Formula & Symmetry & System & Method & Result \\
\hline
orthorhombic PtHfSi & #62 & (Pt_Si + Si_Pt) defect complex, charge: 0 & ML-r2SCAN & energy to exchange two nearby atoms 2.70 eV \\
orthorhombic Ca$_{2}$Rb$_{3}$SbO$_{6}$ & #70 & - & ML-r2SCAN & estimated band gap 3.22 eV \\